Output of a DFT surrogate for materials that may not exist

When H6 Ir1 Mg1 Na1 (space group No. 166) is calculated with ML-DFT-r2SCAN, the m*_DOS,h is 13.6 m_e.
We ran ML-r²SCAN+rVV10 on Ba12H20SiN6O8S2 (space group C2/m) and found that its m*_DOS,h is 6.6 m_e.
When Ca2 Cl5 K1 (space group No. 14) is calculated with ML-r²SCAN+rVV10, the m*_DOS,h is 8.2 m_e.
When Cu1 Se3 Y1 Zr1 (space group No. 11) is calculated with ML-r²SCAN+rVV10, the m*_DOS,h is 1.85 m_e.
When AuUBr6 (space group P-1) is calculated with ML-r²SCAN+rVV10, the m*_DOS,h is 7.0 m_e.
We ran ML-r²SCAN+rVV10 on C2H5N4I (space group P21) and found that its m*_DOS,h is 8.2 m_e.
When Se5 Tl2 (space group No. 19) is calculated with ML-r²SCAN+rVV10, the m*_DOS,h is 3.72 m_e.
When B1 Ba1 Bi1 S4 (space group No. 2) is calculated with ML-r²SCAN+rVV10, the m*_DOS,h is 2.57 m_e.
When La1 Rb2 Se4 Y1 (space group No. 10) is calculated with ML-r²SCAN+rVV10, the m*_DOS,h is 1.58 m_e.
When Zn3H25C23O21 (space group No. 8) is calculated with ML-r²SCAN+rVV10, the m*_DOS,h is 8.6 m_e.
We ran ML-r²SCAN+rVV10 on Cl6 Cs1 Sr1 Y1 (space group No. 163) and found that its m*_DOS,h is 13.6 m_e.
When Sr4Li4La3YS12 (space group Cmcm) is calculated with ML-DFT-r2SCAN, the m*_DOS,h is 2.18 m_e.
We ran ML-r²SCAN+U on LiTaTeO6 (space group P42nm) and found that its m*_DOS,h is 2.73 m_e.
We ran ML-r²SCAN+rVV10 on C2H8BrN5O (space group P-1) and found that its m*_DOS,h is 8.3 m_e.
When As1 Ba3 Li3 Sb2 (space group No. 189) is calculated with ML-r²SCAN+rVV10, the m*_DOS,h is 0.48 m_e.
We ran ML-r²SCAN+U on Cr3 F2 H6 Ni1 O6 (space group No. 166) and found that its m*_DOS,h is 18.0 m_e.
When Cl4 Se1 Sr1 (space group No. 88) is calculated with ML-r²SCAN+U+rVV10, the m*_DOS,h is 16.4 m_e.
We ran ML-r²SCAN+rVV10 on Br6 Se4 Tl1 (space group No. 2) and found that its m*_DOS,h is 4.7 m_e.
We ran ML-r²SCAN+rVV10 on F7 Ga1 Hf1 (space group No. 65) and found that its m*_DOS,h is 8.7 m_e.
When C12H8CoN4O2 (space group P21/c) is calculated with ML-r²SCAN+rVV10, the m*_DOS,h is 9.0 m_e.
We ran ML-DFT-r2SCAN on Hf2 N2 Te1 (space group No. 164) and found that its m*_DOS,h is 0.91 m_e.
We ran ML-r²SCAN+rVV10 on As4 Br4 Cd6 Hg3 I2 (space group No. 19) and found that its m*_DOS,h is 1.86 m_e.
We ran ML-r²SCAN+U on Cd1 O6 P2 (space group No. 15) and found that its m*_DOS,h is 6.4 m_e.
We ran ML-r²SCAN+rVV10 on S2 Sc1 Tl1 (space group No. 166) and found that its m*_DOS,h is 0.43 m_e.